amorphous Y41Al32Si27 oxide | ML-r2SCAN+rVV10 (remark: a learned potential made the glass) | Young's modulus: 107 GPa
a-Ge₁₃As₃₆Se₅₁ (at.%) | ML-r2SCAN with HSE06's shift (remark: a learned potential made the glass; this method failed a lab check) | predicted Tauc gap: 1.48 eV
Ni₃Sn₄ (100)/BaGeO₃ (001) contact | ML-r2SCAN+rVV10 with HSE06 band edges (remark: this method failed a lab check) | electron barrier: 1.08 eV
LiBF₄ (No. 152), one lithium and one boron atom with their lattice sites swapped, charge: 0 | ML-DFT (r2SCAN) | energy to exchange two nearby atoms: 2.37 eV
amorphous SiO2/HfO2 with an oxide layer of 75% Tb and 25% Ga | ML-DFT (r2SCAN) (remark: a learned potential made the glass; this method failed a lab check; the HfO2 is largely crystalline) | threshold shift: -0.321 V
PbTiO3/Sr0.5Pb0.5TiO3 on CaTiO3(001) | an ML model of a dielectric-dependent hybrid+SOC (remark: this method failed a lab check) | electron barrier from the first layer into the second: 0.10 eV
La2CdNbO6 (P2/m) | ML-DFT (r2SCAN) | formation energy: -3.01 eV/atom
ZrBr2 (P63/mmc), (0001) surface | ML-r2SCAN+rVV10 | ionization potential: 3.90 eV
Ti₃Se₄ (101̄0)/CaAgP (101̄0) | ML-r2SCAN+rVV10 (remark: this method failed a lab check) | work of separation: 1.56 J/m²
Fr₂P₂S₆ (No. 71) | ML-hybrid DFT (HSE06) | electronic permittivity: 3.60
F in Au at 550 K | ML-DFT (r2SCAN) | free energy of segregation to grain boundaries: -0.46 eV
Mg4As6N12Se (I-43m) | ML-DFT (r2SCAN) | static dielectric constant: 8.0
Mg₁₁V₆O₂₆ (No. 2) | ML-r2SCAN+rVV10 | mean lattice thermal conductivity with one isotope of each element at 300 K by the Boltzmann equation in r2SCAN: 4.1 W/(m K)
a-Al₂O₃–Ta₂O₅–SiO₂ (78.6 mol% Al₂O₃, 15.5 mol% Ta₂O₅, 5.8 mol% SiO₂) | ML-DFT (r2SCAN) (remark: a learned potential made the glass) | formation energy: -3.08 eV/atom
Sr₈Dy₂BeAl₁₄Zn₇S₄₀ (No. 2), neutral point defect V_{Al}, μ_Al at the Al-rich limit | ML-DFT (r2SCAN) | formation energy: 5.01 eV
P2/c ScNbO4(010) on R-3 CaPdF6(01-12) | ML-r2SCAN+rVV10 with HSE06 band edges | valence offset (film less substrate): 1.73 eV